Estimates for ideal, clean interfaces

Fd-3m ZrW2(110) on P63/mmc Ti(10-11) / ML-r²SCAN+rVV10 / work of separation per unit area 5.04 J/m2
P4/nmm ZrS(001) on R-3m Ti5Al2C3(0001) / ML-r²SCAN+rVV10 / work of separation per unit area 3.01 J/m2
Zr(0001) on WO3(001) (monoclinic tungsten trioxide structure) / ML-r²SCAN+rVV10 (remark: this method failed a lab check: a work of adhesion's change between two substrates) / interface separation energy 3.44 J/m2
rhombohedral ZnPtF$_6$(01-12)/rhombohedral RhF$_3$(01-12) / ML-r²SCAN+rVV10 / work of separation per unit area 1.76 J/m2
hexagonal Cd(10-11)/cubic Nb$_3$Ge(111) / ML-r²SCAN+rVV10 / work of separation per unit area 2.56 J/m2
cubic Cr(111)/tetragonal Ti$_5$Te$_4$(110) / ML-r²SCAN+rVV10 / work of separation per unit area 1.85 J/m2
cubic ZnS(110)/monoclinic La$_2$Si$_2$O$_7$(011) / ML-r²SCAN+rVV10 / work of separation per unit area 0.75 J/m2
rhombohedral Bi(01-12)/cubic LuPd(110) / ML-r²SCAN+rVV10 / work of separation per unit area 1.67 J/m2
tetragonal Mo$_5$Si$_3$(100)/rhombohedral MgCN$_2$(11-20) / ML-r²SCAN+rVV10 (remark: this method failed a lab check: work of separation) / work of separation per unit area 0.89 J/m2
orthorhombic SiS$_2$(010)/tetragonal ZnGa$_2$Se$_4$(100) / ML-r²SCAN+rVV10 / work of separation per unit area 0.18 J/m2
rhombohedral Sb$_2$Te$_3$(0001)/trigonal Ge$_2$Sb$_2$Te$_5$(0001) / ML-r²SCAN+rVV10 / work of separation per unit area 0.33 J/m2
orthorhombic Zr$_3$AlN(021)/cubic LaPd$_3$(110) / ML-r²SCAN+rVV10 / work of separation per unit area 3.82 J/m2